# Approximate values from a learned model for possibly hypothetical materials (not first-principles results)

We ran ML-r2SCAN+rVV10 on the B-terminated ScB$_2$(11$\bar{2}$1)/K(110) interface (remark: this method failed a lab check) and found that its work of separation is 1.4 J/m².
When the B-terminated NbB$_2$(0001)/Pd(111) interface is calculated with ML-r2SCAN+rVV10 (remark: this method failed a lab check), the work of separation is 4.0 J/m².
When the HfN(001)/Mo(110) interface is calculated with ML-r2SCAN+rVV10 (remark: this method failed a lab check), the work of separation is 3.6 J/m².
When the Ti$_2$N(111)/Ir(001) interface is calculated with ML-r2SCAN+rVV10 (remark: this method failed a lab check), the work of separation is 5.0 J/m².
We ran ML-r2SCAN+rVV10 on the TiO2-terminated BaTiO$_3$(001)/Sb(0001) interface (remark: this method failed a lab check) and found that its work of separation is 0.5 J/m².
When the NiSi$_2$(111)/Mo(110) interface is calculated with ML-r2SCAN+rVV10 (remark: this method failed a lab check), the work of separation is 3.9 J/m².
When the Sn-terminated Ti$_2$SnC(0001)/Pd(111) interface is calculated with ML-r2SCAN+rVV10 (remark: this method failed a lab check), the work of separation is 3.4 J/m².
When the TaN-terminated Ta$_2$N($\bar{1}$2$\bar{1}$1)/Ir(001) interface is calculated with ML-r2SCAN+rVV10 (remark: this method failed a lab check), the work of separation is 5.7 J/m².
When the KTaO$_3$(110)/Sn(100) interface is calculated with ML-r2SCAN+rVV10 (remark: this method failed a lab check), the work of separation is 0.5 J/m².
When the Sr-terminated SrMoO$_3$(001)/Sn(100) interface is calculated with ML-r2SCAN+rVV10 (remark: this method failed a lab check), the work of separation is 0.9 J/m².
We ran ML-r2SCAN+rVV10 on Y(0001) on B-ended AlB2(10−14) (aluminium diboride structure) (remark: this method failed a lab check) and found that its work of separation is 3.4 J/m².
When the HfSiO$_4$(100)/CuZn(110) interface is calculated with ML-r2SCAN+rVV10 (remark: this method failed a lab check), the work of separation is 0.8 J/m².
We ran ML-r2SCAN+rVV10 on K(110) on MoSi2(110) (molybdenum disilicide structure) (remark: this method failed a lab check) and found that its work of separation is 0.9 J/m².
When the Ti-terminated Ti$_3$SiC$_2$(0001)/Al(001) interface is calculated with ML-r2SCAN+rVV10 (remark: this method failed a lab check), the work of separation is 3.9 J/m².
We ran ML-r2SCAN+rVV10 on the LaAlO$_3$(11$\bar{2}$0)/Sb(0001) interface (remark: this method failed a lab check) and found that its work of separation is 0.4 J/m².
We ran ML-r2SCAN+rVV10 on TiN(001) on KBr(110) (rock salt structure) (remark: this method failed a lab check) and found that its work of separation is 0.4 J/m².
When the YAlO$_3$(001)/Re(0001) interface is calculated with ML-r2SCAN+rVV10 (remark: this method failed a lab check), the work of separation is 1.7 J/m².
When the Ti$_2$N(110)/Pt(111) interface is calculated with ML-r2SCAN+rVV10 (remark: this method failed a lab check), the work of separation is 4.8 J/m².
We ran ML-r2SCAN+rVV10 on the polar orthorhombic hafnia-type ZrO$_2$(110)/Cu(111) interface (remark: this method failed a lab check) and found that its work of separation is 1.3 J/m².
We ran ML-r2SCAN+rVV10 on the VB(101)/Pb(001) interface (remark: this method failed a lab check) and found that its work of separation is 1.8 J/m².
We ran ML-r2SCAN+rVV10 on Co(0001) on B-ended ScB2(11−21) (aluminium diboride structure) (remark: this method failed a lab check) and found that its work of separation is 4.5 J/m².
When La(111) on KBr(110) (rock salt structure) is calculated with ML-r2SCAN+rVV10 (remark: this method failed a lab check), the work of separation is 0.5 J/m².
We ran ML-r2SCAN+rVV10 on the IrSi(011)/Pd(001) interface (remark: this method failed a lab check) and found that its work of separation is 3.9 J/m².
We ran ML-r2SCAN+rVV10 on the AlF$_3$(11$\bar{2}$0)/Au(111) interface (remark: this method failed a lab check) and found that its work of separation is 0.2 J/m².
When the KCl(001)/Bi(0001) interface is calculated with ML-r2SCAN+rVV10 (remark: this method failed a lab check), the work of separation is 0.2 J/m².
When CuZn(110) on MoO2(100) (tugarinovite structure) is calculated with ML-r2SCAN+rVV10 (remark: this method failed a lab check), the work of separation is 1.3 J/m².
We ran ML-r2SCAN+rVV10 on Pt3Sn(111) on Zr-ended SrZrO3(101) (orthorhombic perovskite structure) (remark: this method failed a lab check) and found that its work of separation is 1.3 J/m².
When the NbC(001)/Rh(001) interface is calculated with ML-r2SCAN+rVV10 (remark: this method failed a lab check), the work of separation is 3.9 J/m².
When the PdSi(111)/Cu(001) interface is calculated with ML-r2SCAN+rVV10 (remark: this method failed a lab check), the work of separation is 2.9 J/m².
When CuPd(110) on OsB2(110) (ruthenium diboride structure) is calculated with ML-r2SCAN+rVV10 (remark: this method failed a lab check), the work of separation is 3.7 J/m².
We ran ML-r2SCAN+rVV10 on the CdF$_2$(111)/Cd(0001) interface (remark: this method failed a lab check) and found that its work of separation is 0.6 J/m².
We ran ML-r2SCAN+rVV10 on the rutile-type GeO$_2$(110)/Os(0001) interface (remark: this method failed a lab check) and found that its work of separation is 1.5 J/m².